Surrogate-model predictions (not first-principles results).

With ML-r²SCAN, we obtain for Li₅CrSiP₃O₂ (P1̄) (at 300 K) a median free path (heat carriers) of 20.3 nm.
With ML-r²SCAN, we obtain for YTa(PO4)2(SeO4) (Pccn) (at 300 K) a median free path (heat carriers) of 2.72 nm.
With ML-r²SCAN, we obtain for Ba2ZnZrTe5 (Cmc21) (at 300 K) a median free path (heat carriers) of 15.6 nm.
Calculations on Cs2S2 (Immm) (at 300 K) with ML-r2SCAN+rVV10 yield a median free path (heat carriers) of 13.9 nm.
Calculations on BaCoO3 (C2/m) (at 300 K) with ML-r²SCAN yield a median free path (heat carriers) of 18.0 nm.
Calculations on Sr₂WO₄S (P1̄) (at 300 K) with ML-r2SCAN+U yield a median free path (heat carriers) of 18.8 nm.
With ML-r²SCAN, we obtain for Ca4Al6CrO16 (I-4) (at 300 K) a median free path (heat carriers) of 6.5 nm.
Calculations on Ba₃La₂(CO₃)₅Br₂ (P1̄) (at 300 K) with ML-r²SCAN yield a median free path (heat carriers) of 11.5 nm.
With ML-r²SCAN, we obtain for C₃H₇N₃O₅ (C2/c) (at 300 K) a median free path (heat carriers) of 8.2 nm.
Calculations on PrWN₃ (R3c) (at 300 K) with ML-r²SCAN yield a median free path (heat carriers) of 20.4 nm.
Calculations on BaSr₂Cd₆P₆ (P3̄m1) (at 300 K) with ML-r²SCAN yield a median free path (heat carriers) of 42 nm.
Calculations on Be₂Sn₂SbP₃ (C2) (at 300 K) with ML-r2SCAN+rVV10 yield a median free path (heat carriers) of 341 nm.
With ML-r2SCAN+U, we obtain for Fe₄TeO₃F₁₀ (P2₁/c) (at 300 K) a median free path (heat carriers) of 20.9 nm.
Calculations on Mg₄TiSi₃F₂₄ (Cmme) (at 300 K) with ML-r2SCAN+U yield a median free path (heat carriers) of 10.5 nm.
Calculations on K2WO4 (P-42m) (at 300 K) with ML-r2SCAN+rVV10 yield a median free path (heat carriers) of 6.0 nm.
With ML-r²SCAN, we obtain for GdInF₆ (Fm3̄m) (at 300 K) a median free path (heat carriers) of 7.8 nm.
Calculations on La₂CuHfO₆ (R32) (at 300 K) with ML-r²SCAN yield a median free path (heat carriers) of 7.9 nm.
With ML-r²SCAN, we obtain for BaSr₇Mg₄Ga₈As₂P₁₄ (C2/m) (at 300 K) a median free path (heat carriers) of 28.5 nm.
Calculations on Ba₃BiSb₂O₉ (P1̄) (at 300 K) with ML-r2SCAN+U yield a median free path (heat carriers) of 2.32 nm.
Calculations on Hg₂PbAu₂F₁₄ (P1̄) (at 300 K) with ML-r²SCAN yield a median free path (heat carriers) of 5.7 nm.
With ML-r²SCAN, we obtain for La6B2C3O18 (Fd-3) (at 300 K) a median free path (heat carriers) of 21.6 nm.
With ML-r²SCAN, we obtain for SrTh(PO4)2 (C2) (at 300 K) a median free path (heat carriers) of 11.9 nm.
With ML-r2SCAN+U, we obtain for BaCrAs₂O₇ (P2₁/c) (at 300 K) a median free path (heat carriers) of 18.8 nm.
Calculations on Ge₂ON₂ (P6₃/m) (at 300 K) with ML-r2SCAN+U yield a median free path (heat carriers) of 116 nm.
Calculations on Ta₇Cu₄AsO₂₄ (P1) (at 300 K) with ML-r²SCAN yield a median free path (heat carriers) of 31.6 nm.
With ML-r²SCAN, we obtain for Lu₅Y₃O₁₂ (I2₁2₁2₁) (at 300 K) a median free path (heat carriers) of 158 nm.
Calculations on TlBe₂(BO₃)F₂ (R32) (at 300 K) with ML-r²SCAN yield a median free path (heat carriers) of 2.65 nm.
Calculations on CaScF₅ (Pbca) (at 300 K) with ML-r²SCAN yield a median free path (heat carriers) of 4.6 nm.
Calculations on potassium hexafluoropalladate(IV) (K₂PdF₆) (P2) (at 300 K) with ML-r²SCAN yield a median free path (heat carriers) of 5.3 nm.
Calculations on SmBi₂S₄Cl (P4/mmm) (at 300 K) with ML-r²SCAN yield a median free path (heat carriers) of 13.1 nm.
Calculations on Li₂CoGeTe₄ (Pc) (at 300 K) with ML-r²SCAN yield a median free path (heat carriers) of 74 nm.
With ML-r²SCAN, we obtain for Ba₃Ge₄S (P4̄c2) (at 300 K) a median free path (heat carriers) of 19.1 nm.